Output of a DFT surrogate for real and hypothetical materials.

Task: estimate the ML-r²SCAN result for Zn5Co6Pd4Au6 (space group P4mm).
Answer: absorption of a small sphere in water (400 to 700 nm) 19.2 μm²/μm³

Task: estimate the ML-HSEsol, of the electrons alone, at long wavelengths result for K4CaAl2Si2S10 (space group Cc).
Answer: refractive index 1.89

Q: What does ML-r²SCAN give for Hf5Mn8Ag2Rh5 (space group Pmm2)?
A: The plasmonic quality −ε1/ε2 at 633 nm is 0.01.

Q: What does ML-r2SCAN+rVV10 give for CsScCdIn2Te6 (space group P-1) (at 300 K)?
A: The median speed (heat carriers) is 1.196 km/s.

Q: What does ML-r²SCAN give for MoTa3C2P2 (space group P3m1)?
A: The least unscreened plasma energy over polarisations is 4.60 eV.

Q: What does ML-r²SCAN give for Sc2AgSnGe6Ir3Pd7 (space group P42/nnm)?
A: The formation energy with spin-orbit coupling is -0.53 eV/atom.

Task: estimate the ML-r²SCAN result for SrZn4Ga2 (space group Cmmm).
Answer: reflectance (633 nm) 59.2 %

Q: What does ML-r²SCAN give for ZrSc (space group Cmcm)?
A: The unscreened plasma energy of free electrons is 3.35 eV.